Machine-learning estimates, not calculations

We ran ML-estimated r2SCAN+rVV10 on GeTe(11-20) [R3m] on LiZnN(110) [F-43m] and found that its work of separation W<sub>sep</sub> is 0.9 J/m².
We ran ML-estimated r2SCAN+rVV10 on Nb<sub>3</sub>B<sub>2</sub>(100) [P4/mbm] on PtSe<sub>2</sub>(0001) [P-3m1] and found that its work of separation W<sub>sep</sub> is 2 J/m².